Calculated results with some random noise added

compound, space group, case, theory, remark, result
ZnO, -, "Bᵢ migration, q = +3", approximate HSE06, -, migration barrier (within the (0 0 1) plane) 0.96 eV
WS₂, "P6₃/mmc, no. 194", "Pdᵢ migration, bulk 2H, q = 0", approximate r²SCAN, -, migration barrier (within the (0 0 1) plane) 0.81 eV
CaF₂, "Fm-3m, no. 225", "Brᵢ migration, fluorite-type, q = +1", approximate r²SCAN, -, migration barrier (in all three dimensions) 0.99 eV
Y2O3, Ia-3, "Pd migration by the interstitial mechanism, bixbyite, charge 0", approximate r²SCAN, -, migration barrier (in all three dimensions) 0.34 eV
SnO₂, "P4₂/mnm, no. 136", "migration of the Zr_Sn–V_Sn pair, rutile, q = -4", approximate r²SCAN, -, migration barrier (in all three dimensions) 3.82 eV
GeO₂, "P3₁21, no. 152", "Siᵢ migration, α-quartz, q = 0", approximate r²SCAN, "r2SCAN's barrier changed by +0.45 eV from the smaller supercell to the larger, so it may not be converged in the cell's size; In r2SCAN a form with the displaced host atom further from the guest, or the host further rearranged, lies up to 0.1 eV below the lowest compact form; At the highest saddle the closed shell isn't the lowest electronic state", migration barrier (in all three dimensions) 3.65 eV
Rh, Fm-3m, "B migration by the interstitial mechanism, fcc", approximate r²SCAN, -, migration barrier (in all three dimensions) 2.45 eV
Cu₂O, "Pn-3m, no. 224", "Laᵢ migration, cuprite, q = +3", approximate r²SCAN, "The lowest form's or the saddle's largest moves, in the smaller cell and then in HSE06, add up to over 0.8 Å, so HSE06's value is less sure", migration barrier (in all three dimensions) 0.49 eV